Properties predicted by machine learning for materials that may not exist:

Formula	Space group	System	Method	Remark	Result
Sr3La2MgMoO10	P-1	-	ML-hybrid DFT (HSE06)	-	electronic permittivity 4.08
orthorhombic Ba4TiPtSe8	#67	-	ML-DFT (r2SCAN)	-	estimated band gap 0.65 eV
LiZr3O2Cl2	R-3m	-	ML-DFT (r2SCAN)	-	formation energy -2.19 eV/atom
cubic Mg3RhO4	#217	-	ML-hybrid DFT (HSE06)	-	estimated band gap 1.94 eV
cubic Mo	#229	dilute limit of Si doping	ML-DFT (r2SCAN)	-	heat of solution from its element -0.54 eV
monoclinic Ba2FeSi4Ir2Rh8	#3	-	ML-DFT (r2SCAN)	-	plasma frequency 2.30 eV
tetragonal CaSb4Se8	#81	at a temperature of 300 K	ML-r2SCAN+rVV10	-	isotopically pure lattice thermal conductivity 0.57 W/(m K)
orthorhombic Nb2Au2Ga	#38	-	ML-DFT (r2SCAN)	-	estimated band gap 0.00 eV
melt-quenched amorphous B40N11O7H42 (1.856 g/cc)	-	-	ML-DFT (r2SCAN)	a learned potential made the glass	static dielectric constant 5.73
TiSb2 deposited on Si(001)	-	-	ML-DFT (r2SCAN)	-	interface energy 1.06 J/m²
Cu2SbSiS4	Pmn21	Cu vacancy	ML-hybrid DFT (HSE06)	further charges may be stable	transition level above valence band (0/-1) 0.05 eV
orthorhombic Nb2C3	#26	-	ML-DFT (r2SCAN)	-	formation energy -0.30 eV/atom